Estimates for ideal, clean interfaces

| Compound | Method | Remark | Work of separation [J/m²] |
|---|---|---|---|
| Fm-3m SrCl2(110) on top of Fm-3m AgBr(100) | ML-r2SCAN+rVV10 | - | 0.45 |
| P6/mmm LaGa2(10-11) on top of P6_3/mmc NbSe2(0001) | ML-r2SCAN+rVV10 | - | 1.44 |
| Pm-3m YAg(111) on top of R-3m Ti8C5(01-12) | ML-r2SCAN+rVV10 | - | 2.27 |
| Pb(111) on a LiF(001) (rock salt structure) substrate | ML-r2SCAN+rVV10 | this method failed a lab check: a work of adhesion's change between two substrates | 0.25 |